Surrogate-model predictions

Task: estimate the estimated r2SCAN+rVV10 result for TiSi2 (010) (Cmcm) on an orthorhombic Ca2SiO4 (100) substrate (remark: this method failed a lab check: work of separation).
Answer: interface separation energy 0.83 J/m^2

Q: What does estimated r2SCAN+rVV10 give for cubic TiIr3 (110) on a fcc Pd (100) substrate?
A: The interface separation energy is 4.89 J/m^2.